ML-r2SCAN+rVV10 gives LaAlP [Cmcm] a lateral contraction ratio ν of 0.25. ML-r2SCAN gives Ho(TeO₃)Cl [Pnma, orthorhombic] a lateral contraction ratio ν of 0.29.